HgBr2·6H2O (space group P321), H vacancy
functional: ML-DD-RSH-CAM
remark: further charges may be stable
(+1/0) defect level above the top of the valence band: 1.8 eV

Mo2O3S (space group P3m1, trigonal), neutral V_O center, μ_O at the O-rich limit
functional: ML-r2SCAN+rVV10
formation energy E_f: 4.5 eV

tetragonal BaTiO3(110) covered by Sr2Nb5O9(001)
functional: ML-r2SCAN+rVV10 with HSE06 band edges
remark: this method failed a lab check
electron barrier height: 0.0 eV

TcP3(100) with a Pt(100) overlayer
functional: ML-r2SCAN+rVV10
remark: this method failed a lab check
work of separation: 3.9 J m-2

Lu5Si3N (space group P63/mcm, hexagonal)
functional: ML-DFT-r2SCAN
shear modulus: 72 GPa

Mn5SI9 (space group P-3m1, trigonal)
functional: ML-r2SCAN+rVV10
formation energy from the elements: -0.8 eV per atom

Al4SiC4(10-10) with a KMgF3(110) overlayer
functional: ML-r2SCAN+rVV10
remark: this method failed a lab check
work of separation: 1.2 J m-2

Rh(001) on OsO2(110) (rutile structure)
functional: ML-r2SCAN+rVV10
remark: this method failed a lab check
work of separation: 2.7 J m-2

InAs(110) contacted by Zr2Rh
functional: ML-DFT-r2SCAN
interfacial energy: -0.4 J m-2

Cu(Br) alloy at 850 K
functional: ML-DFT-r2SCAN
ΔG_seg (bulk → GB): -1.1 eV

stannite-type Cu2CdGeTe4, temperature: 300
functional: ML-r2SCAN+rVV10
lattice contribution to the thermal conductivity at room temperature (directional average, single isotope per element, r2SCAN + BTE): 5 W/(m·K)

PmPd3Ti2 (space group P6/mmm, hexagonal)
functional: ML-DFT-r2SCAN
formation energy from the elements: -0.6 eV per atom

YTiIr2Ga (space group I-4m2, tetragonal)
functional: ML-DFT-r2SCAN
predicted energy band gap: 0.0 eV

BaTe(100) on top of trigonal SiO2(10-11), fit 3
functional: ML-r2SCAN+rVV10 with HSE06 band edges
valence band step from SiO2 to BaTe: 3.7 eV

ScGe3N3 (space group P-3m1, trigonal)
functional: ML-DFT-r2SCAN
formation energy from the elements: -0.5 eV per atom

Gd2MoO5 (space group P63/mmc, hexagonal)
functional: ML-DFT-r2SCAN
low-frequency dielectric constant: 20